Machine-learning estimates, not calculations

Compound, Functional, Remark, Work of separation [J/m²]
TiSi2(010) [Cmcm]/TiRu(100) stack, ML-estimated r2SCAN+rVV10, -, 4.82
MgO2H2(0001)/PrN(100) stack, ML-estimated r2SCAN+rVV10, -, 0.72
Zn(0001)/GaAs(111)A stack, ML-estimated r2SCAN+rVV10, this method failed a lab check: work of separation, 0.95
Pm-3m TbMg(100) on Pm-3m CsAu(100), ML-estimated r2SCAN+rVV10, this method failed a lab check: work of separation, 1.31
TiRe(110)/KErS2(0001) stack, ML-estimated r2SCAN+rVV10, this method failed a lab check: work of separation, 0.41
Fm-3m Na2S(111) on Fm-3m ZrO2(111), ML-estimated r2SCAN+rVV10, -, 0.33
Li(100)/TiSi2(001) [Cmcm] stack, ML-estimated r2SCAN+rVV10, -, 1.77
CrO2(100)/HoS(100) stack, ML-estimated r2SCAN+rVV10, -, 2.72
BaPbO3(121)/BaZrO3(110) stack, ML-estimated r2SCAN+rVV10, -, 2.75
P42/mnm CrO2(110) on Fddd BaAu2P4(001), ML-estimated r2SCAN+rVV10, this method failed a lab check: work of separation, 1.3
Zr5Si3(10-10)/NbGa3(112) stack, ML-estimated r2SCAN+rVV10, -, 3.5
Fm-3m ZrB12(100) on I41/a HfGeO4(001), ML-estimated r2SCAN+rVV10, this method failed a lab check: work of separation, 1.7
Sr(10-11)/MgSiN2(100) stack, ML-estimated r2SCAN+rVV10, this method failed a lab check: work of separation, 1.68
Pt(111) in contact with Mo-terminated Mo3Si(001), ML-estimated r2SCAN+rVV10, "this method has passed no lab check, and failed one on pairs that react", 4.55
Pm-3m ScRh3(100) on Fm-3m LaMg3(111), ML-estimated r2SCAN+rVV10, -, 3.65
Im-3m W(111) on P21/m In6S7(001), ML-estimated r2SCAN+rVV10, this method failed a lab check: work of separation, 2.63
Mg(0001) in contact with NbSi2(11−21), ML-estimated r2SCAN+rVV10, "this method has passed no lab check, and failed one on pairs that react", 2
Mo2C(010)/PtSb(10-10) stack, ML-estimated r2SCAN+rVV10, -, 2.34
Fd-3m LiGa(111) on I4/mmm Ca4P2O(001), ML-estimated r2SCAN+rVV10, this method failed a lab check: work of separation, 0.9
LuIr2(111)/RuAl2(001) stack, ML-estimated r2SCAN+rVV10, this method failed a lab check: work of separation, 4.25
Fm-3m Ag(111) on C2/m In2Si2O7(110), ML-estimated r2SCAN+rVV10, this method failed a lab check: work of separation, 0.98
Zr(0001)/ScTe(10-11) stack, ML-estimated r2SCAN+rVV10, -, 2.36
MgV2O6(001)/BeO(10-10) stack, ML-estimated r2SCAN+rVV10, -, 1.11
MoN(10-10)/KMnF3(100) stack, ML-estimated r2SCAN+rVV10, this method failed a lab check: work of separation, 1.79
Pnma Ir3Si4(100) on P63/mmc Re(10-10), ML-estimated r2SCAN+rVV10, -, 4.25
P4/mmm CoPt(001) on Fd-3m ZrMo2(111), ML-estimated r2SCAN+rVV10, -, 5.31
B13C2(01-15)/Cr(100) stack, ML-estimated r2SCAN+rVV10, -, 4.31
TaO2(100)/NaF(100) stack, ML-estimated r2SCAN+rVV10, this method failed a lab check: work of separation, 0.44
PbI2(0001) [4H polytype]/NiTiO3(0001) stack, ML-estimated r2SCAN+rVV10, -, 0.4
VH2(110)/W2C(010) stack, ML-estimated r2SCAN+rVV10, -, 4.23
LaB6(111)/FeAs2(010) stack, ML-estimated r2SCAN+rVV10, this method failed a lab check: work of separation, 1.48
C2/c Cu6Sn5(001) on F-43m GaAs(100), ML-estimated r2SCAN+rVV10, this method failed a lab check: work of separation, 1.6